# Estimates from a network trained on simulations for materials that may not exist (not first-principles results)

Compound & Symmetry & Case & Functional & Remark & Ionization potential [eV] \\
\hline
magnesium scandium nitride Mg3Sc3N5 & P-1, No. 2 & (01-1) face & ML-r2SCAN & - & 3.80 \\
cesium dysprosium beryllium sulfide CsDyBeS3 & Cmcm, No. 63 & (010) face & ML-r2SCAN & 4f levels left out & 3.15 \\
magnesium cadmium telluride MgCd2Te3 & Cc, No. 9 & (010) face & ML-r2SCAN & - & 5.80 \\
CoO6TeY & P-31c, No. 163 & (10-12) face & ML-r2SCAN+U & - & 6.15 \\
BeIn2SiN4 & Pc & (010) surface & ML-r2SCAN & - & 5.11 \\
Sr3PN & Pnma & (100) surface & ML-r2SCAN & - & 1.85 \\
Ge2O6Zr & P-31m, No. 162 & (10-11) face & ML-r2SCAN+rVV10 & - & 7.49 \\
C12H18O4 & Pmmm, No. 47 & (112) face & ML-r2SCAN & - & 5.59 \\